Machine-learning estimates for materials that may not exist (not simulated directly):

Calculations on C_As in Ti2Ni2GaAs in I-42d (in the growth that favours it most) with ML-r2SCAN with HSE06 band edges (remark: further charges may be stable) yield a formation energy at the VBM for charge state 0 of 5.16 eV.
Calculations on Fe_Cu in Cu3VO4 in P-43m (in the growth that favours it most) with ML-r2SCAN with HSE06 band edges (remark: further charges may be stable) yield a formation energy at the VBM for charge state 0 of 1.45 eV.
Calculations on Sn_In in InGaS3 in Cmc21 (in the growth that favours it most) with ML-r2SCAN+rVV10 with HSE06 band edges (remark: further charges may be stable) yield a formation energy at the VBM for charge state 0 of 0.67 eV.
Calculations on Mg_Al in AlN in P42/mnm (in the growth that favours it most) with ML-r2SCAN with HSE06 band edges (remark: further charges may be stable) yield a formation energy at the VBM for charge state 0 of 2.22 eV.
Calculations on Va_F in NbO2F2 in P-1 (in the growth that favours it most) with ML-r2SCAN+rVV10 with HSE06 band edges (remark: further charges may be stable) yield a formation energy at the VBM for charge state 0 of 1.53 eV.
With ML-r2SCAN+rVV10 with HSE06 band edges, we obtain for K_Na in KNaTe in Pnma (in the growth that favours it most) (remark: further charges may be stable) a formation energy at the VBM for charge state 0 of 0.21 eV.
Calculations on Cd on Zn's site in CdZn3Te4 in P-43m (in the growth that favours it most) with ML-r2SCAN+rVV10 with HSE06 band edges (remark: further charges may be stable) yield a formation energy at the VBM for charge state 0 of -0.01 eV.
Calculations on H_i in SrSF in Cmce (in the growth that favours it most) with ML-r2SCAN with HSE06 band edges (remark: further charges may be stable) yield a formation energy at the VBM for charge state 0 of 1.83 eV.
With ML-r2SCAN with HSE06 band edges, we obtain for Ga_In in In7Ga7SiNi7O30 in P-1 (in the growth that favours it most) (remark: further charges may be stable) a formation energy at the VBM for charge state 0 of 0.29 eV.
Calculations on Va_B in CsNbB2S6 in Pmn21 (in the growth that favours it most) with ML-r2SCAN with HSE06 band edges (remark: further charges may be stable) yield a formation energy at the VBM for charge state 0 of 1.64 eV.
Calculations on S_N in MgCN2 in R-3m (in the growth that favours it most) with ML-r2SCAN with HSE06 band edges (remark: further charges may be stable) yield a formation energy at the VBM for charge state 0 of 4.86 eV.
With ML-r2SCAN with HSE06 band edges, we obtain for Al_Ge in Ge3CO8 in P3221 (in the growth that favours it most) (remark: further charges may be stable) a formation energy at the VBM for charge state 0 of 1.72 eV.